Values estimated by a neural network for real and hypothetical materials (not calculations).

a Ga0.875In0.125As/AlAs heterostructure grown on In0.375Ga0.625As(001) was studied in ML-HSE06 with spin–orbit coupling (remark: this method failed a lab check), where its VBO (In0.125Ga0.875As relative to AlAs) equals 0.5 eV.
monoclinic BaCaYAg5O6 [C2/m] was studied in ML-r²SCAN (remark: without LO-TO splitting), where its highest-frequency Γ mode without LO–TO splitting equals 585 1/cm.
Within ML-r2SCAN and HSE06, orthorhombic Ba2LuPO6 [Pna21] is found to have an ε_∞ of 3.4.
monoclinic Be4SiGeN4O2 [C2] was studied in ML-HSE06, where its predicted VBM–CBM gap equals 5.6 eV.
Within ML-r2SCAN with HSE06 band edges, Si vacancy in Ca2Si3O8 [C2/m] (remark: further charges may be stable) is found to have a transition level ε(1+/0) measured from the VBM of 1.2 eV.
Within ML-r²SCAN, LaTi on an amorphous HfO2 substrate (remark: a learned potential made the glass; this method failed a lab check) is found to have a WF_eff of 3.3 eV.
orthorhombic lithium cobalt oxide [Pnma] was studied in ML-r²SCAN, where its shear modulus G equals 119 GPa.
Within ML-r²SCAN, crystalline Hf3AlC4 on an amorphous HfO2 substrate (remark: a learned potential made the glass; this method failed a lab check) is found to have a WF_eff of 3.6 eV.
monoclinic CuMoO3F2 [P21/m] was studied in ML-r2SCAN+U, where its predicted VBM–CBM gap equals 2.5 eV.
Within ML-r²SCAN, the (103) surface of Zn2Pt3 [I4/mmm] is found to have a γ_surf of 1.7 J/m2.
Within ML-r2SCAN+rVV10, triclinic Ba2SeS6 [P-1] is found to have an average electron effective mass of 1.0 m₀.
Within ML-r2SCAN+rVV10, perovskite holmium chromite is found to have an average electron effective mass of 1.4 m₀.